Neural-network predictions for known or invented materials.

Compound  Symmetry  Case  Theory  Remark  Result
Ca(111) deposited on β-gallia-structured Ga2O3(010)  -  -  ML-r2SCAN+rVV10  this method failed a lab check  W_sep 2.8 J m-2
tetragonal TaSiS  P4/nmm, No. 129  (201) face  ML-r2SCAN+rVV10  -  work function φ 4.7 eV
Ba2MnWO6  Fm-3m  -  ML-DFT-HSE06  -  clamped-ion dielectric permittivity ε(∞) 4.3
tetragonal Mg3Nb2O8  I-4, No. 82  (100) face  ML-DFT-r2SCAN  -  VBM depth below vacuum 7.3 eV
YSb3Te6  R-3m  Y migration by the interstitial mechanism, charge: 3, path: the easiest  ML-HSE06 on a learned potential's paths  -  diffusion energy barrier 1.1 eV
β-Ga2O3/β-AlIn0.25Ga0.75O3 on β-Al0.5Ga1.5O3(−201)  -  -  an ML model of a dielectric-dependent hybrid + SOC  this method failed a lab check  electron barrier from β-Ga2O3 into β-AlIn0.25Ga0.75O3 0.6 eV
β-Al0.5In0.25Ga1.25O3/β-(Al0.625Ga0.375)2O3 grown on β-Al0.5Ga1.5O3(−201)  -  -  an ML model of a dielectric-dependent hybrid + SOC  this method failed a lab check  hole barrier from β-Al0.5In0.25Ga1.25O3 into β-Al1.25Ga0.75O3 0.5 eV
Ba3Ir on amorphous SiO2  -  -  ML-DFT-r2SCAN  a learned potential made the glass; this method failed a lab check  effective work function (EWF) 2.8 eV